The following values are all machine-learning estimates of the named functional's results, rather than calculations or measurements. Some random noise has been added.

At the surrogate r²SCAN level, the relaxed work of separation (cost per unit area of detaching the film, with the impurity on the more favourable face) for the CoAl (110)-on-C54-type TiSi2 (111) interface carrying hydrogen at a coverage of 2/3 ML (remark: not checked against measurements) is about 1.28 J m-2.
For Pd (001) on YOF (0001) with 1.0e15 chlorine atoms per square centimetre where the two meet (remark: not checked against measurements), we find the surrogate r²SCAN interfacial work of separation (both surfaces relaxed, impurity retained by the one that binds it more strongly) to be 0.1 J m-2.
For the Cu (111)/Ni2Si (210) interface after the addition of sulfur at 0.55 monolayer coverage (remark: this method has passed no lab check, and failed one on pairs that react), the work of adhesion (energy per area to part the interface into relaxed surfaces, leaving the impurity where the energy is lower) at the surrogate r2SCAN+rVV10 level of theory is 1.68 J m-2.
At the surrogate r²SCAN level, the relaxed separation work for Ag (001) on ZnO (10-10) with boron at an areal density of 4.0 nm^-2 between them (remark: not checked against measurements) is 1.1 J m-2.
